Surrogate-model predictions

Task: estimate the ML-estimated r2SCAN+rVV10 result for the P-31m Ta2N(0001)/Fm-3m LiBr(100) interface (remark: this method failed a lab check: work of separation).
Answer: ideal work of separation (W_sep) 0.67 J m⁻²

Task: estimate the ML-estimated r2SCAN+rVV10 result for the Fm-3m HoTe(100)/F-43m CdSe(100) interface (remark: this method failed a lab check: work of separation).
Answer: ideal work of separation (W_sep) 1.08 J m⁻²

Q: What does ML-estimated r2SCAN+rVV10 give for C2/m Nb2Se(001) on P-3m1 PtTe2(0001)?
A: The ideal work of separation (W_sep) is 0.64 J m⁻².

Task: estimate the ML-estimated r2SCAN+rVV10 result for the Im-3m Na(110)/Fd-3m Y2Ti2O7(110) interface (remark: this method failed a lab check: work of separation).
Answer: ideal work of separation (W_sep) 0.85 J m⁻²

Q: What does ML-estimated r2SCAN+rVV10 give for the Fm-3m TaN(100)/P6/mmm TaB2(0001) interface?
A: The ideal work of separation (W_sep) is 3.91 J m⁻².

Q: What does ML-estimated r2SCAN+rVV10 give for the I4/mmm In(101)/Ibam Ba2ZnAs2(110) interface (remark: this method failed a lab check: work of separation)?
A: The ideal work of separation (W_sep) is 0.83 J m⁻².

Q: What does ML-estimated r2SCAN+rVV10 give for the R-3m MgCN2(01-12)/Fm-3m RbCl(100) interface?
A: The ideal work of separation (W_sep) is 0.29 J m⁻².

Q: What does ML-estimated r2SCAN+rVV10 give for the P63/mmc Lu(10-10)/R-3m HgIn(11-20) interface?
A: The ideal work of separation (W_sep) is 2.46 J m⁻².

Task: estimate the ML-estimated r2SCAN+rVV10 result for the Fm-3m ScS(100)/C2/m CoGe(100) interface.
Answer: ideal work of separation (W_sep) 1.76 J m⁻²

Q: What does ML-estimated r2SCAN+rVV10 give for Rh(111) deposited on Nb-terminated Nb2AlC(0001) (remark: this method has passed no lab check, and failed one on pairs that react)?
A: The separation work is 6.07 J m⁻².

Task: estimate the ML-estimated r2SCAN+rVV10 result for the Pm-3m NiAl(111)/Pnma IrGe(001) interface.
Answer: ideal work of separation (W_sep) 3.25 J m⁻²

Q: What does ML-estimated r2SCAN+rVV10 give for P63/mmc Ti2AlN(10-10) on Amm2 BaTiO3(100) (remark: this method failed a lab check: work of separation)?
A: The ideal work of separation (W_sep) is 1.68 J m⁻².